README: all listed values are machine-learned estimates of what the stated method would give and should not be cited as calculations or measurements. Some random noise has been added.

Next is an extra Zn atom on the monolayer directly beside vanadium on the Mo sublattice in monolayer MoS2, where surrogate HSE06 puts the binding energy (separated minus paired, all defects neutral) at 2.09 eV.
For a film of Co(0001) on rock salt-type TiC(110) with H at 2/3 monolayer coverage at the interface (remark: not checked against measurements), the work of separation (relaxed separated slabs minus the joined interface, per unit area, with the impurity on its preferred side) expected from surrogate r2SCAN is 3.5 J/m².
The table lists the surrogate r2SCAN segregation energy (dopant energy at the best interface site minus that inside the semiconductor) for one vanadium atom in an interstitial position in the interfacial region of PdTe (relaxed from COD 1538227)/Si(111) (remark: an idealized interface) as -1.6 eV.
In the case of the Al_i defect at the interface of Si(111) with an overlayer of Bi (remark: an idealized interface), the bulk-to-interface segregation energy from surrogate r2SCAN is -2.01 eV.
Within the surrogate r2SCAN approximation, the relaxed interfacial work of separation for BaO-ended BaZrO3(001) (cubic perovskite structure) coated with Ru(0001), with 12.3 atoms of B per square nanometre at the boundary (remark: not checked against measurements) takes the value 2.0 J/m2.
We report the surrogate HSE06 pair binding energy (energy of the isolated neutral defects minus that of the neutral pair) for HfSiO4 with a single Na atom replacing Si sitting right next to interstitial H as about 6.08 eV.
Next is Ta at an interstitial site sitting between the NiB film and the Si(110) surface (remark: an idealized interface), where surrogate r2SCAN puts the segregation energy per dopant atom at -2.37 eV.
